Calculated results with some random noise added

compound; symmetry; case; method; remark; result
alpha-Al2O3; R-3c; Si(Al)–Zn(Al) pair; approximate HSE06 hybrid DFT; "some electrons of Si_Al–Zn_Al(-4) may be the host's own; Si_Al–Zn_Al(-4) may not be converged"; transition level above valence band (-2/-4) 8.27 eV
polar orthorhombic HfO2; Pca21; Sc(Hf)–Sr(Hf) pair; approximate HSE06 hybrid DFT; -; transition level above valence band (-1/-3) 1.8 eV